{"formula": "Ba2MnSeF4", "sg": "I4/mmm", "xc": "ML-r²SCAN+rVV10", "largest frequency gap in the phonon band structure [cm-1]": 3}